ML estimates for known or invented materials (not calculations).

PrSb2O4I [P4/mmm] by ML-r²SCAN -> static dielectric constant κ 38.7
GaInO3 [R3c] by ML-r²SCAN -> static dielectric constant κ 14.1
Ga3YO6 [R-3] by ML-PBE0 -> static dielectric constant κ 16.8
Ni3Ga3SiSe8 [P-4] by ML-r²SCAN -> static dielectric constant κ 12.9
Ga2GeTe [I-42d] by ML-r²SCAN and r²SCAN+rVV10 -> static dielectric constant κ 16.4
Ca3PBr3 [Pm-3m] by ML-r²SCAN and r²SCAN+rVV10 -> static dielectric constant κ 9.8
La9MgNbIrO27 [R3m] by ML-r²SCAN -> static dielectric constant κ 22.2
Cs2SrV2S6Cl2 [Cm] by ML-r²SCAN -> static dielectric constant κ 8.3